A fitted model's guesses for materials that may not exist (not first-principles results).

| Compound | Symmetry | Case | Functional | Remark | Result |
|---|---|---|---|---|---|
| A-site-ordered perovskite GdCu3Fe4O12 | - | - | ML-r2SCAN+U and HSE06 | - | static dielectric constant 25.8 |
| a-HfO2 with a largely disordered BeTa metal gate, with 2 O/nm² at the interface | - | - | ML-r2SCAN | a learned potential made the glass; this method failed a lab check | Φm,eff 3.72 eV |
| amorphous In59Ag26Mg15 oxide | - | - | ML-r2SCAN+rVV10 | a learned potential made the glass | formation energy per atom -1.67 eV/atom |
| amorphous Ta56Mg44 oxide | - | - | ML-r2SCAN | a learned potential made the glass | static relative permittivity εr 15.6 |
| CsKCa2In2Br12 | P21 | - | ML-r2SCAN+rVV10 | - | hole mass 9.1 m_0 |
| glassy Se-Te-Ga (30 at.% Te and 11 at.% Ga, balance Se) | - | - | ML-r2SCAN | a learned potential made the glass | static relative permittivity εr 20.4 |
| RaSr2GaO4F | I4/mcm | - | ML-HSE06 | - | high-frequency dielectric constant ε∞ 3.34 |
| InGaSb (25% In)/InAlAs (87.5% In) interface, strained to Al0.5Ga0.5P (110) | - | - | ML-HSE06 with spin–orbit coupling | this method failed a lab check | CBM of the second layer relative to the first layer -0.13 eV |
| WMoS4 | Amm2 | neutral molybdenum vacancy, Mo-rich conditions | ML-r2SCAN+rVV10 | - | defect formation energy 7.26 eV |
| Ca2GeVO6 | P21/c | - | ML-r2SCAN+U | - | electron band mass 3.6 m_0 |
| KNaPt(CN)4·3H2O | Cc | - | ML-r2SCAN+rVV10 | - | electron band mass 0.55 m_0 |
| glassy aluminum hafnium tantalum oxide (Hf/(Al+Hf+Ta) = 0.32, Ta/(Al+Hf+Ta) = 0.3) | - | - | ML-r2SCAN+rVV10 | a learned potential made the glass | formation energy per atom -3.32 eV/atom |